Properties predicted by machine learning for possibly hypothetical materials (not calculations):

When the interface of Ge with Si₁₋ₓGeₓ (x = 0.125), pseudomorphic on Ge(110) is calculated with ML-HSE06 with spin–orbit coupling (remark: this method failed a lab check), the electron barrier from the first layer into the second is -0.4 eV.